At the ML-r2SCAN with HSE06 band edges level, F on Rb's site in RbTl2F8 in C2/m (in the growth that favours it most) (remark: further charges may be stable) shows a formation energy for EF in the middle of the band gap of 1.61 eV.
At the ML model of the study of a defect (r2SCAN+rVV10, against HSE06's band edges) level, Pd on In's site in InP in F-43m (remark: further charges may be stable) shows a defect formation energy at mid-gap under the most favorable growth conditions of 2.49 eV.